## (11-23) rhombohedral Ti3Ta3In2 surface [No. 155]
ML-r2SCAN results
surface energy γ: 2.0 J m⁻²

## (111) monoclinic Ti8AuN2 surface [No. 12]
ML-r2SCAN results
surface energy γ: 2.2 J m⁻²

## (110) tetragonal ScZrSb surface [No. 139]
ML-r2SCAN results
surface energy γ: 1.2 J m⁻²

## (11-20) hexagonal GaN surface [No. 186]
ML-r2SCAN+rVV10 results
surface energy γ: 2.2 J m⁻²